Within ML-r²SCAN, YZn4Ge8 (space group P42/mmc) is found to have a ρ(300 K) of 49 μΩ·cm.
Within ML-r²SCAN, LaZr2Al8Ge5 (space group Cmcm) is found to have a ρ(300 K) of 30.1 μΩ·cm.
Within ML-PBEsol + spin-orbit coupling, AuPtSi3 (space group Cm) is found to have a ρ(300 K) of 29.4 μΩ·cm.
TiCu2Ge2 (space group I4/mmm) was studied in ML-r²SCAN, where its ρ(300 K) equals 31.6 μΩ·cm.
Within ML-r²SCAN, RhMg12 (space group I4/mmm) is found to have a ρ(300 K) of 10.3 μΩ·cm.
Within ML-r²SCAN, LiCa2Au (space group Fm-3m) is found to have a ρ(300 K) of 18.6 μΩ·cm.
Within ML-r²SCAN, FeRh3Ir (space group P21/m) is found to have a ρ(300 K) of 44.5 μΩ·cm.
Lu2Gd2Cu (space group C2) was studied in ML-r²SCAN, where its ρ(300 K) equals 129 μΩ·cm.
SmCoSi3 (space group Im-3) was studied in ML-r²SCAN, where its ρ(300 K) equals 36.9 μΩ·cm.
K7NaTe (space group P-6m2) was studied in ML-r²SCAN, where its ρ(300 K) equals 8.5 μΩ·cm.
Within ML-r²SCAN, Sc6Co3Sb2Pd2W4 (space group P-3m1) is found to have a ρ(300 K) of 71 μΩ·cm.
Within ML-GGA-PBEsol, Dy6Ga3Y7 (space group P-6) is found to have a ρ(300 K) of 174 μΩ·cm.